Neural-network predictions for known or invented materials

ML-r2SCAN run on Ir6GaAl in P-6m2 finished: estimated bandgap energy = 0.00 eV
ML-r2SCAN with HSE06 band edges run on Mo2N on SiGe(110) (remark: this method failed a lab check) finished: electron injection barrier = 0.72 eV
ML-r2SCAN run on Y4CoGa12 in Im-3m finished: estimated bandgap energy = 0.00 eV
ML-r2SCAN run on Ag3Zn2F7 in I4/mmm (remark: without LO-TO splitting) finished: highest optical phonon frequency at Γ = 483 cm^-1
ML-r2SCAN run on Ca2GaN2F in Pnma finished: electronic dielectric constant = 4.59
ML-r2SCAN run on NbOs on amorphous Al2O3 with 7 O/nm² between them (remark: a learned potential made the glass) finished: unrelaxed work of adhesion = 2.26 J/m²
an ML model of a dielectric-dependent hybrid with spin–orbit coupling run on β-AlxIn1−xGaO3 (x = 0.75)/β-Al1.25In0.25Ga0.5O3 interface, (001) orientation, at the in-plane lattice constant of β-Al0.75Ga1.25O3 (remark: this method failed a lab check) finished: hole barrier from β-Al0.75In0.25GaO3 into β-Al1.25In0.25Ga0.5O3 = 0.19 eV
ML-r2SCAN run on sodium aluminate in Cm finished: enthalpy of formation = -2.74 eV per atom
ML-r2SCAN run on HfNb2Co9 in R-3m finished: bulk modulus K = 193 GPa
ML-r2SCAN+rVV10 run on B2H24C4I3Br3O4 in P2_1 finished: hole effective mass m_h* = 7.0 m_0
ML-r2SCAN run on LuCO3 in R-3c, (10-14) surface, from the bulk band edges finished: ionization energy = 6.51 eV
ML-r2SCAN+rVV10 with HSE06 band edges run on scandium trialuminide (111)–magnesium fluoride (100) interface finished: electron injection barrier = 2.34 eV
ML-HSE06 run on CuInSi3As3 in Pmn2_1 finished: estimated bandgap energy = 0.00 eV
ML-HSE06 run on Y4N2Te2S in C2/m, (20-1) surface, from the bulk band edges finished: ionization energy = 4.97 eV
ML-r2SCAN+rVV10 with HSE06 band edges run on monolayer indium monoselenide in contact with silver(110) (remark: this method failed a lab check) finished: electron injection barrier = 0.10 eV
ML-r2SCAN+rVV10 run on amorphous Ni0.92O0.08 (ρ = 3.035 g/cm³) (remark: a learned potential made the glass) finished: elastic modulus (E) = 240 GPa
ML-r2SCAN+rVV10 with HSE06 band edges run on cerium(001)–rutile-structured titanium dioxide (110) interface finished: electron injection barrier = 0.25 eV
ML-r2SCAN+rVV10 with HSE06 band edges run on silicon(111) [Fd-3m] with a palladium diselenide (001) [Pbca] overlayer, fit 2 finished: hole barrier from PdSe2 into Si = 0.39 eV
ML-r2SCAN run on CsIn3Ta3WO12 in R-3m, (0001)-oriented surface finished: surface formation energy = 0.54 J/m²
ML-r2SCAN+rVV10 with HSE06 band edges run on P63/mmc Er(10-11) on F-43m AlP(110) (remark: this method failed a lab check; 4f levels left out) finished: electron injection barrier = 0.53 eV
ML-r2SCAN+rVV10 with HSE06 band edges run on Sb2AsS2 in C2/m, bromine substitutional on sulfur (remark: further charges may be stable) finished: (+1/0) thermodynamic transition level above the valence band edge = 0.61 eV
ML-r2SCAN+rVV10 with HSE06 band edges run on Ta2GaC(0001) [P6_3/mmc]/lead metaantimonate (10-11) [P-31m] (remark: this method failed a lab check) finished: electron injection barrier = 0.56 eV
ML-RPBE run on Rh4Ge5 in I-4m2, (100)-oriented surface finished: RPBE-calculated adsorption energy E_ads for OH = -0.11 eV
ML-r2SCAN run on Rb2Mg2Al(VO4)3 in Iba2 finished: total (electronic + ionic) dielectric constant = 8.7
ML-r2SCAN run on CsLiW3O10 in P-1 finished: enthalpy of formation = -2.36 eV per atom
an ML model of the study of a defect (r2SCAN, against HSE06's band edges) run on Ag3TaTe3Se in R3m, phosphorus interstitial defect (remark: further charges may be stable) finished: formation energy of the defect with the Fermi level at mid-gap, under growth conditions that favour it = 2.23 eV
ML-HSE06 run on Bi2SnS5 in Cmc2_1, bismuth-on-tin antisite defect (remark: further charges may be stable) finished: (+1/0) thermodynamic transition level above the valence band edge = 0.47 eV
ML-r2SCAN+rVV10 run on LaGa2P3 in Pc finished: enthalpy of formation = -0.83 eV per atom
ML-r2SCAN run on Cr2Tl9As13 in Amm2 finished: enthalpy of formation = 0.00 eV per atom
ML-r2SCAN+rVV10 with HSE06 band edges run on Bi4O7(010) [P-1] with a platinum dioxide (010) [Pnnm] overlayer finished: hole barrier from PtO2 into Bi4O7 = -0.28 eV
ML-r2SCAN+rVV10 with HSE06 band edges run on Ta2GaC(0001) [P6_3/mmc]/CaPdF6(01-12) [R-3] (remark: this method failed a lab check) finished: electron injection barrier = 1.14 eV
ML-r2SCAN run on amorphous Ga0.46Sn0.34Si0.12Al0.08O1.73 (remark: a learned potential made the glass) finished: static relative permittivity = 11.4